Estimates from a network trained on simulations for possibly hypothetical materials (not first-principles results).

At the ML-r2SCAN shifted to the HSE06 gap level, PbFCl-type NdSF shows a refractive index perpendicular to the c axis at 589 nm of 2.5.
At the ML-r2SCAN shifted to the HSE06 gap level, CsTlIrF6 (P312, no. 149) shows a refractive index perpendicular to the c axis at 589 nm of 1.6.
At the ML-r2SCAN+rVV10 shifted to the HSE06 gap level, NaI (P63mc, no. 186) shows a refractive index perpendicular to the c axis at 589 nm of 1.8.
According to ML-r2SCAN+U shifted to the HSE06 gap, Tl3CrF6 (R-3, no. 148) has a refractive index perpendicular to the c axis at 589 nm of 1.9.
According to ML-r2SCAN+U shifted to the HSE06 gap, SrMn(AlO3)2 (R-3) has a refractive index perpendicular to the c axis at 589 nm of 2.0.
At the ML-r2SCAN shifted to the HSE06 gap level, InLaTeO6 (P-31c, no. 163) shows a refractive index perpendicular to the c axis at 589 nm of 1.9.
According to ML-r2SCAN+U shifted to the HSE06 gap, CrTiSnO6 (P42nm, no. 102) has a refractive index perpendicular to the c axis at 589 nm of 2.8.
At the ML-r2SCAN shifted to the HSE06 gap + spin-orbit coupling level, Li2MgI4 (I-42m) shows a refractive index perpendicular to the c axis at 589 nm of 1.9.
According to ML-r2SCAN shifted to the HSE06 gap, LaY7Te4SO7 (P63/mmc, no. 194) has a refractive index perpendicular to the c axis at 589 nm of 2.7.
At the ML-r2SCAN shifted to the HSE06 gap level, BaBiTaO6 (P-31c, no. 163) shows a refractive index perpendicular to the c axis at 589 nm of 2.1.
According to ML-r2SCAN shifted to the HSE06 gap, BaSr2MgSi2O8 (P-3m1, no. 164) has a refractive index perpendicular to the c axis at 589 nm of 1.8.
At the ML-r2SCAN+rVV10 shifted to the HSE06 gap level, RbS2 (I-42d, no. 122) shows a refractive index perpendicular to the c axis at 589 nm of 2.1.
According to ML-r2SCAN+U shifted to the HSE06 gap, MgNi3O4 (I4/mmm, no. 139) has a refractive index perpendicular to the c axis at 589 nm of 2.2.
At the ML-r2SCAN shifted to the HSE06 gap + spin-orbit coupling level, Pb7Cl2F12 (P-6) shows a refractive index perpendicular to the c axis at 589 nm of 2.0.
At the ML-r2SCAN+rVV10 shifted to the HSE06 gap level, Ca3GeCl8 (R-3m) shows a refractive index perpendicular to the c axis at 589 nm of 1.9.
According to ML-r2SCAN+rVV10 shifted to the HSE06 gap, ordered Cd0.5Hg0.5Se (P63/m, no. 176) has a refractive index perpendicular to the c axis at 589 nm of 2.7.
At the ML-r2SCAN shifted to the HSE06 gap level, K2GaAlO4 (I-4, no. 82) shows a refractive index perpendicular to the c axis at 589 nm of 1.6.
At the ML-r2SCAN+rVV10 shifted to the HSE06 gap level, La5AgS8 (I-4, no. 82) shows a refractive index perpendicular to the c axis at 589 nm of 2.8.
According to ML-r2SCAN shifted to the HSE06 gap, YAg5F8 (I-4m2, no. 119) has a refractive index perpendicular to the c axis at 589 nm of 1.8.
At the ML-r2SCAN shifted to the HSE06 gap level, BaCaNF (R3m, no. 160) shows a refractive index perpendicular to the c axis at 589 nm of 2.3.
According to ML-r2SCAN+U shifted to the HSE06 gap, LiTlCuF6 (P42nm, no. 102) has a refractive index perpendicular to the c axis at 589 nm of 1.6.
At the ML-r2SCAN+rVV10 shifted to the HSE06 gap level, RbAgSe (P63/mmc, no. 194) shows a refractive index perpendicular to the c axis at 589 nm of 2.7.
At the ML-r2SCAN shifted to the HSE06 gap level, CsNb3O6(MoO3)2 (P63, no. 173) shows a refractive index perpendicular to the c axis at 589 nm of 2.5.
According to ML-r2SCAN shifted to the HSE06 gap + spin-orbit coupling, Mg2AsAt (I-42d, no. 122) has a refractive index perpendicular to the c axis at 589 nm of 2.6.
According to ML-r2SCAN shifted to the HSE06 gap, BiGaWO6 (P-31c) has a refractive index perpendicular to the c axis at 589 nm of 2.5.
According to ML-r2SCAN shifted to the HSE06 gap + spin-orbit coupling, BrGaSb (P3m1, no. 156) has a refractive index perpendicular to the c axis at 589 nm of 3.3.
At the ML-r2SCAN+rVV10 shifted to the HSE06 gap level, K2CaMgSb2 (P-4m2) shows a refractive index perpendicular to the c axis at 589 nm of 3.1.
At the ML-r2SCAN shifted to the HSE06 gap level, Tl2ReF6 (P-3m1) shows a refractive index perpendicular to the c axis at 589 nm of 1.8.
At the ML-r2SCAN+rVV10 shifted to the HSE06 gap level, C20H20CuCl6Sb4P (I-4, no. 82) shows a refractive index perpendicular to the c axis at 589 nm of 2.1.
At the ML-r2SCAN shifted to the HSE06 gap level, AlSnNbO6 (P-31c, no. 163) shows a refractive index perpendicular to the c axis at 589 nm of 2.1.
According to ML-r2SCAN shifted to the HSE06 gap + spin-orbit coupling, CsBrF6 (R-3, no. 148) has a refractive index perpendicular to the c axis at 589 nm of 1.7.
At the ML-r2SCAN shifted to the HSE06 gap level, BaCuCr2O8 (P-3, no. 147) shows a refractive index perpendicular to the c axis at 589 nm of 2.2.